# Learned estimates of DFT results for possibly hypothetical materials (not first-principles results)

Ba5Si2N6 (space group P2_12_12_1), C at the N position by ML-r2SCAN with HSE06 band edges (remark: further charges may be stable) -> transition level above valence band (0/-1) 1.4 eV
Li3NdTe3(10-14) (space group R-3), from the bulk band edges by ML-HSE06 (remark: 4f levels left out) -> ionization potential 5.3 eV